Estimates for ideal, clean interfaces

According to ML-predicted r2SCAN+rVV10, Pm-3m HfRu(110) on P42/mnm FeF2(001) (remark: this method failed a lab check: work of separation) has a work of interfacial separation of 2.65 J/m^2.
At the ML-predicted r2SCAN+rVV10 level, RbErO₂(101̄4)/hexagonal CdSe(112̄0) shows a work of interfacial separation of 0.62 J/m^2.
At the ML-predicted r2SCAN+rVV10 level, Ag(110)/Mo₅Si₃(110) shows a work of interfacial separation of 2.51 J/m^2.
According to ML-predicted r2SCAN+rVV10, TaGe₂(101̄1)/Os(0001) has a work of interfacial separation of 3.94 J/m^2.
According to ML-predicted r2SCAN+rVV10, Im-3m W(110) on P-3m1 Ta2C(10-10) has a work of interfacial separation of 6.56 J/m^2.
According to ML-predicted r2SCAN+rVV10, the interface between Al₃Sc(111) and brookite-type TiO₂(001) (remark: this method failed a lab check: a work of adhesion's change between two substrates) has a work of separation (WoS) of 1.58 J/m^2.
According to ML-predicted r2SCAN+rVV10, Nb₄AlC₃(0001)/ZrSi₂(010) has a work of interfacial separation of 5.13 J/m^2.
At the ML-predicted r2SCAN+rVV10 level, HfGeTe₄(010)/InGaN₂(100) [wurtzite (11-20)] shows a work of interfacial separation of 0.43 J/m^2.